Estimates, from a fitted model

# ML-estimated enthalpy of formation [eV atom⁻¹]; ML-estimated total thermal conductivity [W/(cm K)]; ML-estimated modulus of compression [GPa]; ML-estimated polycrystalline Young's modulus [GPa]
CsDyF4: -3.95 0.017 43 49
P2CrO6: -2.42 0.057 53 110
Na3MnAlH8: -0.24 0.027 32 51
Nb3BiSe6: -0.88 0.016 68 90
La5O9: -3.53 0.045 130 140
Pr5Bi3: -0.94 0.032 55 72
Cr7N3 [No. 62]: -0.43 0.09 260 360
Li5Al3F14: -3.64 0.051 59 90